Estimates, from a fitted model

# ML-estimated mean atomic volume [Å³]; ML-estimated hardness [GPa]; ML-estimated highest optical phonon frequency [cm-1]; ML-estimated bulk modulus B [GPa]
Dy2Ru2O7: 11.89, 14.6, 697, 199
FH4MnO5Te: 10.21, 1.94, 2609, 44.8
Ga4Ge6Zr3: 17.89, 4.36, 261, 100
Mo0.8V0.2: 15.11, 3.62, 283, 243
Li2SNF11: 12.48, 0.77, 1200, 13.2
CsLi3O4Sn (P-1, #2): 13.68, 3.45, 700, 57
LiNi2Sb3O10 (P21/m): 10.75, 8.5, 815, 155
LiP6O5N2H5: 12.59, 2.94, 2335, 21.0